Machine-learning estimates, not calculations

W(110) (Im-3m)/Ag2SiO3(011) (P212121) by ML-predicted r2SCAN+rVV10 (remark: this method failed a lab check: work of separation) => work of separation (WoS) 2.7 J m⁻²
HfSi(111)–Co(0001) interface by ML-predicted r2SCAN+rVV10 (remark: this method has passed no lab check, and failed one on pairs that react) => interfacial cleavage energy 3.6 J m⁻²
P-3m1 Co2AlSi2(0001) on R3m InSe(0001) by ML-predicted r2SCAN+rVV10 (remark: this method failed a lab check: work of separation) => work of separation (WoS) 0.3 J m⁻²
TaN(100) (Fm-3m)/Ge2Sb2Te5(0001) (P-3m1) by ML-predicted r2SCAN+rVV10 (remark: this method failed a lab check: work of separation) => work of separation (WoS) 0.8 J m⁻²
YSi2(103) (I41/amd)/MoSi2(110) (I4/mmm) by ML-predicted r2SCAN+rVV10 => work of separation (WoS) 2.2 J m⁻²
YSe(100) (Fm-3m)/AgAlSe2(101) (I-42d) by ML-predicted r2SCAN+rVV10 (remark: this method failed a lab check: work of separation) => work of separation (WoS) 0.9 J m⁻²
CuS2(100) (Pa-3)/Li3TaO4(001) (C2/c) by ML-predicted r2SCAN+rVV10 (remark: this method failed a lab check: work of separation) => work of separation (WoS) 0.6 J m⁻²
TiAl-terminated Ti3AlC(001)–W(110) interface by ML-predicted r2SCAN+rVV10 (remark: this method has passed no lab check, and failed one on pairs that react) => interfacial cleavage energy 4.2 J m⁻²
ThO2(111) (Fm-3m)/PbI2(0001) (P63mc) [4H polytype] by ML-predicted r2SCAN+rVV10 => work of separation (WoS) 0.3 J m⁻²
P42/n Nb3Si(100) on Pm-3m FeNi3(100) by ML-predicted r2SCAN+rVV10 => work of separation (WoS) 4.6 J m⁻²
Al(111) (Fm-3m)/CuGaTe2(110) (I-42d) by ML-predicted r2SCAN+rVV10 (remark: this method failed a lab check: work of separation) => work of separation (WoS) 0.8 J m⁻²
YSe(100) (Fm-3m)/Mo2N(001) (I41/amd) by ML-predicted r2SCAN+rVV10 => work of separation (WoS) 1.9 J m⁻²